crystal, theory, remark, result
Pbam PbZrO3(001) on P63/mmc WSe2(0001), ML-r2SCAN+rVV10 with HSE06 band edges, -, E_v(PbZrO3) - E_v(WSe2) -0.63 eV
monoclinic La2Si2O7(011)/tetragonal Ba2CaWO6(112) heterointerface, ML-r2SCAN+rVV10 with HSE06 band edges, -, E_v(La2Si2O7) - E_v(Ba2CaWO6) -0.15 eV
Ruddlesden-Popper Ca3Ti2O7(100)/cubic SnTe(100) heterointerface, ML-r2SCAN+rVV10 with HSE06 band edges, -, E_v(Ca3Ti2O7) - E_v(SnTe) -3.27 eV
trigonal Pr2O2Se(01-11)/tetragonal KN3(001) heterointerface, ML-r2SCAN+rVV10 with HSE06 band edges, 4f levels left out, E_v(Pr2O2Se) - E_v(KN3) 1.77 eV
rhombohedral CdCl2(0001)/cubic Si(100) heterointerface, ML-r2SCAN+rVV10 with HSE06 band edges, -, E_v(CdCl2) - E_v(Si) -3.66 eV
tetragonal Ag4SiO4(111)/tetragonal SrO2(001) heterointerface, ML-r2SCAN+rVV10 with HSE06 band edges, -, E_v(Ag4SiO4) - E_v(SrO2) 0.67 eV
Fm-3m CaF2(111) on Fm-3m CaF2(110), ML-r2SCAN+rVV10 with HSE06 band edges, -, E_v(film) - E_v(substrate) 0.12 eV
Pm-3m Ca3BiN(100) on F-43m GaAs(100), ML-r2SCAN+rVV10 with HSE06 band edges, -, E_v(Ca3BiN) - E_v(GaAs) 0.64 eV
orthorhombic SrSnO3(010)/cubic CdTe(110) heterointerface, ML-r2SCAN+rVV10 with HSE06 band edges, -, E_v(SrSnO3) - E_v(CdTe) -2.38 eV
cubic PbS(110)/monoclinic As2Te3(100) heterointerface, ML-r2SCAN+rVV10 with HSE06 band edges, -, E_v(PbS) - E_v(As2Te3) 0.37 eV
tetragonal K2PtCl4(201)/tetragonal GeO2(101) heterointerface, ML-r2SCAN+rVV10 with HSE06 band edges, -, E_v(K2PtCl4) - E_v(GeO2) 2.00 eV
Pna21 ZnGeN2(010) on I-42m Zr3GeO8(001), ML-r2SCAN+rVV10 with HSE06 band edges, -, E_v(ZnGeN2) - E_v(Zr3GeO8) 1.64 eV
TiO2(110) (P42/mnm)/C-type Gd2O3(110) heterointerface, ML-r2SCAN+rVV10 with HSE06 band edges, 4f levels left out, E_v(TiO2) - E_v(Gd2O3) 0.07 eV
rhombohedral GeTe(11-20)/orthorhombic CaMnO3(001) heterointerface, ML-r2SCAN+rVV10 with HSE06 band edges, -, E_v(GeTe) - E_v(CaMnO3) 2.31 eV
"orthorhombic BaSiO3(001)/4H SiC(0001)A heterointerface, fit 2", ML-r2SCAN+rVV10 with HSE06 band edges, -, E_v(BaSiO3) - E_v(SiC) -3.51 eV
cubic RbF(100)/monoclinic YNbO4(22-1) heterointerface, ML-r2SCAN+rVV10 with HSE06 band edges, -, E_v(RbF) - E_v(YNbO4) -1.81 eV
"cubic CdS(110)/α-CdP2(110) heterointerface, fit 3", ML-r2SCAN+rVV10 with HSE06 band edges, -, E_v(CdS) - E_v(CdP2) -1.01 eV
cubic ScN(100)/SiC(110) (F-43m) heterointerface, ML-r2SCAN+rVV10 with HSE06 band edges, -, E_v(ScN) - E_v(SiC) 0.73 eV
"cubic BN(110)/tetragonal AgYTe2(001) heterointerface, fit 2", ML-r2SCAN+rVV10 with HSE06 band edges, -, E_v(BN) - E_v(AgYTe2) -2.95 eV
cubic SrSe(100)/tetragonal PbClF(001) heterointerface, ML-r2SCAN+rVV10 with HSE06 band edges, -, E_v(SrSe) - E_v(PbClF) 2.41 eV
Fd-3m Lu2Sn2O7(110) on Fd-3m La2Hf2O7(110), ML-r2SCAN+rVV10 with HSE06 band edges, -, E_v(Lu2Sn2O7) - E_v(La2Hf2O7) -0.12 eV
trigonal MgBe2N2(0001)/hexagonal MoTe2(0001) heterointerface, ML-r2SCAN+rVV10 with HSE06 band edges, -, E_v(MgBe2N2) - E_v(MoTe2) -0.19 eV
"CaFe2O4-type SrY2O4(100)/trigonal Ge2As2Te5(0001) heterointerface, fit 2", ML-r2SCAN+rVV10 with HSE06 band edges, -, E_v(SrY2O4) - E_v(Ge2As2Te5) -0.99 eV
"P-3m1 Ag2BaS2(0001) on Pna21 CdP2(110), fit 2", ML-r2SCAN+rVV10 with HSE06 band edges, -, E_v(Ag2BaS2) - E_v(CdP2) -0.60 eV